We used a machine-learned model to estimate what the named method would give for every value below; these are not calculations or measurements. Some random noise has been added.

Note that the ML-estimated HSE06 incremental interstitial binding energy for a vacant site bordered by three P in substitutional positions in Si after capturing Li at an interstitial site (remark: all defects neutral) is 2.3 eV.
[ML-estimated HSE06] The binding energy (energy released when two neutral defects form a neutral pair) for substitutional Br on the Ge site directly beside Bi on the Ge sublattice in SiGe is 0.89 eV.
For the neutral binding energy (referenced to the two isolated neutral defects, positive if pairing is favoured) for Re substituting for Ge immediately neighbouring an interstitial C atom in germanium, the ML-estimated HSE06 value is 2.6 eV.
The short answer is that the ML-estimated HSE06 total complex binding energy (summed formation energies of the neutral constituents minus that of the neutral cluster) for the P3TeV cluster in germanium is 6.7 eV.
Result for an interstitial Nb atom held at a single Si2V defect in Ge (remark: all defects neutral), ML-estimated HSE06 level, interstitial-to-cluster binding energy: 3.5 eV.
With ML-estimated HSE06, the defect binding energy (pair and separate parts all uncharged, positive means bound) for In on the Si sublattice directly beside an extra Li atom between lattice sites in SiGe, ordered as zinc blende (the real alloy is random) is about 1.1 eV.
Note on the first-neighbour pair formed by a single Pd interstitial and an extra Pd atom between lattice sites in Si: association energy (energy released on pairing, with all species neutral) with ML-estimated HSE06 is about 0.72 eV.
The pair dissociation energy (energy needed to split the neutral pair into isolated neutral defects) obtained with ML-estimated HSE06 for a single Y atom replacing Ge in the first coordination shell of the As-on-Ge substitution in SiGe, ordered as zinc blende (the real alloy is random) is about 0.9 eV.
Estimated binding energy (cost of moving the two defects far apart, all species neutral) for Cu occupying one Si site next to substitutional La on the Ge site in SiGe, ordered as zinc blende (the real alloy is random) (ML-estimated HSE06): 2.0 eV.
